# Surrogate-model predictions for materials that may not exist

## Y5Sn3/GaAs (100) interface
ML-r²SCAN with HSE06 band edges results
remark: this method failed a lab check
n-type Schottky barrier height: 0.33 eV